Compound	Space group	Functional	Total infrared intensity [km/mol]
RbIn₅S₈	C2/m, No. 12	ML-DFT-r2SCAN	5840
SrSnSiO₅	C2/c, No. 15	ML-DFT-r2SCAN	5695
Cs₂NaCoF₆	Immm, No. 71	ML-r2SCAN+U and HSE06	2113
CsHf₂(AsO₄)₃	R3̄c, No. 167	ML-DFT-r2SCAN	16069
Tl₄SiSe₄	Cc, No. 9	ML-r2SCAN+rVV10 and r2SCAN	2205
NiSn2O5	Cmcm	ML-r2SCAN+U and PBEsol+U	5019
Ga₂Bi₃Sb₅W₃O₂₄	P1̄, No. 2	ML-DFT-r2SCAN	35991
Ba₃GeS₄	Pmn2₁, No. 31	ML-r2SCAN+rVV10 and r2SCAN	2848
Sc₃CrO₆	R3̄, No. 148	ML-r2SCAN+U and HSE06	9845
AuRhSe₂	R3̄m, No. 166	ML-DFT-r2SCAN	49
La2MgTi2SeO10	P-1	ML-DFT-r2SCAN	17047
Na₂GaCuSeS₂	P2₁/c, No. 14	ML-r2SCAN+rVV10 and r2SCAN	1389
In₂Se₅S₂	Imm2, No. 44	ML-r2SCAN+rVV10 and r2SCAN	1727
Ca₂Bi₂O₅	P2₁/c, No. 14	ML-r2SCAN+U and HSE06	7578
CuFeSe₄S₁₀	I4̄, No. 82	ML-r2SCAN+U and HSE06	3169
YAgW₂O₈	C2/m, No. 12	ML-DFT-r2SCAN	11254